Machine-learning estimates, not calculations

{"compound": "CuZn (110) bonded to C-ended WC (0001)", "method": "ML-r²SCAN+rVV10", "remark": "this method has passed no lab check, and failed one on pairs that react", "ideal work of separation [J m⁻²]": 4.02}
{"compound": "I41md NbAs(001) on I-42d CdSiAs2(110)", "method": "ML-r²SCAN+rVV10", "remark": "this method failed a lab check: work of separation", "ideal work of separation [J m⁻²]": 3.01}